Output of a DFT surrogate for possibly hypothetical materials (not first-principles results)

[ML-r2SCAN meta-GGA] C7F5Br2AsS (space group P21/c): r2SCAN gap without SOC = 2.90 eV
[ML-r2SCAN meta-GGA] Ca3Sn2Sr (space group Ibam, orthorhombic): r2SCAN gap without SOC = 0.47 eV
[ML-r2SCAN meta-GGA] Cs2F6RbSc (space group P21/c, monoclinic): r2SCAN gap without SOC = 7.50 eV
[ML-r2SCAN meta-GGA] As2O7Sb4Se2 (space group Cmc21, orthorhombic): r2SCAN gap without SOC = 2.07 eV
[ML-r2SCAN meta-GGA] BiCaCl6Tl (space group P-31c, trigonal): r2SCAN gap without SOC = 3.80 eV
[ML-r2SCAN meta-GGA] BiFr2HZn (space group P21/m, monoclinic): r2SCAN gap without SOC = 1.15 eV
[ML-r2SCAN meta-GGA] Ca3PtS2 (space group C2/m, monoclinic): r2SCAN gap without SOC = 2.15 eV
[ML-r2SCAN meta-GGA] Be2NSbSr (space group I4mm, tetragonal): r2SCAN gap without SOC = 0.74 eV